amorphous Si₀.₄₄Y₀.₃₇Ta₀.₁₉O₁.₉₁ by an ML model of a learned potential -> density 4.53 g/cm3
amorphous S₀.₃₆As₀.₃₅Ge₀.₁₅Se₀.₁₄ by an ML model of a learned potential -> density 3.45 g/cm3